Surrogate-model predictions

Q: What does ML-estimated r2SCAN+rVV10 give for tetragonal NdOBr (001) on a perovskite PrScO3 (101) substrate?
A: The work per unit area to separate the interface into two free surfaces is 0.61 J m-2.

Task: estimate the ML-estimated r2SCAN+rVV10 result for AuCu3-type TmIn3 (111) on a rhombohedral CuAlO2 (11-20) substrate (remark: this method failed a lab check: work of separation).
Answer: work per unit area to separate the interface into two free surfaces 1.29 J m-2

Q: What does ML-estimated r2SCAN+rVV10 give for P-6m2 WC(10-11) on Pnma CuSbS2(001) (remark: this method failed a lab check: work of separation)?
A: The work per unit area to separate the interface into two free surfaces is 2.25 J m-2.

Task: estimate the ML-estimated r2SCAN+rVV10 result for R3m NiS(02-21) on P-6m2 WN(10-12).
Answer: work per unit area to separate the interface into two free surfaces 3.76 J m-2

Task: estimate the ML-estimated r2SCAN+rVV10 result for orthorhombic PdSi (011) on a β-Mg2Si (111) substrate (remark: this method failed a lab check: work of separation).
Answer: work per unit area to separate the interface into two free surfaces 1.5 J m-2

Q: What does ML-estimated r2SCAN+rVV10 give for Fm-3m YH2(111) on Im-3m Nb(100)?
A: The work per unit area to separate the interface into two free surfaces is 2.37 J m-2.

Task: estimate the ML-estimated r2SCAN+rVV10 result for cubic CoSi (111) on a hexagonal Zr (10-10) substrate.
Answer: work per unit area to separate the interface into two free surfaces 4.87 J m-2

Task: estimate the ML-estimated r2SCAN+rVV10 result for fcc Cu (100) on a tetragonal Cu2CdSnS4 (001) substrate (remark: this method failed a lab check: work of separation).
Answer: work per unit area to separate the interface into two free surfaces 1.62 J m-2

Q: What does ML-estimated r2SCAN+rVV10 give for orthorhombic LaYO3 (001) on an α-Ge3N4 (10-10) substrate?
A: The work per unit area to separate the interface into two free surfaces is 2.18 J m-2.

Q: What does ML-estimated r2SCAN+rVV10 give for tetragonal TiAlN2 (110) [rock salt (100)] on a chalcopyrite CuAlTe2 (001) substrate (remark: this method failed a lab check: work of separation)?
A: The work per unit area to separate the interface into two free surfaces is 0.65 J m-2.

Q: What does ML-estimated r2SCAN+rVV10 give for P42/n Zr3Si(100) on Cmcm YSi(001)?
A: The work per unit area to separate the interface into two free surfaces is 2.49 J m-2.

Task: estimate the ML-estimated r2SCAN+rVV10 result for orthorhombic MgGeN2 (010) on an orthorhombic Ag2O3 (010) substrate.
Answer: work per unit area to separate the interface into two free surfaces 2.67 J m-2

Task: estimate the ML-estimated r2SCAN+rVV10 result for cubic Mo3Ga (100) on a cubic Mo3Ge (100) substrate.
Answer: work per unit area to separate the interface into two free surfaces 5.3 J m-2

Q: What does ML-estimated r2SCAN+rVV10 give for Pb(001) on TaN-ended Ta2N(−12−11) (ε-Fe2N structure) (remark: this method has passed no lab check, and failed one on pairs that react)?
A: The reversible work per unit area to separate the interface into two free surfaces is 1.83 J m-2.

Task: estimate the ML-estimated r2SCAN+rVV10 result for L12 VRh3 (100) on a cubic LaNi2 (110) substrate.
Answer: work per unit area to separate the interface into two free surfaces 3.88 J m-2

Q: What does ML-estimated r2SCAN+rVV10 give for rhombohedral Ni3Se2 (01-12) on a hexagonal MgB2 (10-10) substrate?
A: The work per unit area to separate the interface into two free surfaces is 1.49 J m-2.

Q: What does ML-estimated r2SCAN+rVV10 give for SiO2 (101) (I-42d) on an orthorhombic FeSe2 (001) substrate?
A: The work per unit area to separate the interface into two free surfaces is 1.42 J m-2.

Q: What does ML-estimated r2SCAN+rVV10 give for cubic LaH2 (111) on an orthorhombic Sr2Si (100) substrate (remark: this method failed a lab check: work of separation)?
A: The work per unit area to separate the interface into two free surfaces is 0.67 J m-2.

Task: estimate the ML-estimated r2SCAN+rVV10 result for orthorhombic Co2Si (100) on a β-W (100) substrate.
Answer: work per unit area to separate the interface into two free surfaces 6.01 J m-2

Task: estimate the ML-estimated r2SCAN+rVV10 result for rhombohedral Y2C (10-14) on a tetragonal SnO2 (110) substrate (remark: this method failed a lab check: work of separation).
Answer: work per unit area to separate the interface into two free surfaces 3.02 J m-2

Task: estimate the ML-estimated r2SCAN+rVV10 result for rhombohedral NaTmS2 (10-14) on a tetragonal AlInP2 (001) [zincblende (100)] substrate.
Answer: work per unit area to separate the interface into two free surfaces 0.88 J m-2

Task: estimate the ML-estimated r2SCAN+rVV10 result for P4/mbm RbAlF4(001) on I4/mmm CsAuCl3(001).
Answer: work per unit area to separate the interface into two free surfaces 0.19 J m-2

Task: estimate the ML-estimated r2SCAN+rVV10 result for monoclinic HfTe3 (001) on a CaCu5-type ThIr5 (11-21) substrate.
Answer: work per unit area to separate the interface into two free surfaces 1.84 J m-2

Task: estimate the ML-estimated r2SCAN+rVV10 result for I4/mmm MoSi2(101) on P6322 Ni3N(10-11).
Answer: work per unit area to separate the interface into two free surfaces 5.32 J m-2